Estimates from a network trained on simulations for possibly hypothetical materials (not calculations).

ML-r2SCAN+rVV10 gives Ag3 Ca4 Ge9 Pd12 Sr2 [P2₁/m] a bare intraband plasma frequency ħω_p of 3.69 eV.
ML-DFT-r2SCAN gives Hf1 S1 Si1 [P4/nmm] a bare intraband plasma frequency ħω_p of 3.31 eV.
ML-DFT-r2SCAN predicts that Be6 Hf1 Ni1 Ta3 Zr2 [C2/m] has a bare intraband plasma frequency ħω_p of 3.26 eV.
ML-DFT-r2SCAN gives Y3GaIn3Ge2 [P-62m] a bare intraband plasma frequency ħω_p of 2.92 eV.
ML-DFT-r2SCAN gives Ca1 Ge2 Ni1 [Pnma] a bare intraband plasma frequency ħω_p of 3.31 eV.
ML-r2SCAN+rVV10 gives Ba2 In2 P1 Sb2 [P-1] a bare intraband plasma frequency ħω_p of 3.24 eV.
ML-DFT-r2SCAN gives Ag3 Cu6 Nb8 Rh3 Ta4 [P4mm] a bare intraband plasma frequency ħω_p of 3.34 eV.
ML-DFT-r2SCAN gives Tl2Th2Sc2C [Pmna] a bare intraband plasma frequency ħω_p of 1.46 eV.
ML-DFT-r2SCAN gives NbCoPtCu [I-4m2] a bare intraband plasma frequency ħω_p of 4.01 eV.
ML-DFT-r2SCAN gives La2In7Mg [P-4m2] a bare intraband plasma frequency ħω_p of 3.82 eV.
ML-DFT-r2SCAN gives Au2 In1 Y1 [Fm-3m] a bare intraband plasma frequency ħω_p of 6.46 eV.
ML-r2SCAN+rVV10 predicts that Cu1 Ga1 Sb2 [Pca2₁] has a bare intraband plasma frequency ħω_p of 3.18 eV.
ML-DFT-r2SCAN gives Ag1 Ni1 Sr1 [Cmcm] a bare intraband plasma frequency ħω_p of 3.80 eV.
ML-DFT-r2SCAN gives Ag3 Li1 Pd2 [Cmmm] a bare intraband plasma frequency ħω_p of 6.17 eV.
ML-DFT-r2SCAN gives HfIr2 [P63/mmc] a bare intraband plasma frequency ħω_p of 3.17 eV.
ML-DFT-r2SCAN gives Ag3 Ni2 Pd12 V1 [P4/nmm] a bare intraband plasma frequency ħω_p of 4.00 eV.